Values estimated by a neural network for real and hypothetical materials

Calculations on Na$_3$Ba$_3$N$_2$P [No. 189] with ML-r2SCAN+rVV10 yield an effective mass of holes of 0.76 m₀.
With ML-r2SCAN+rVV10, averaged at 300 K, we obtain for Ba(ClO$_4$)$_2$ [No. 1] a mean hole effective mass m$_h$* of 12.6 m₀.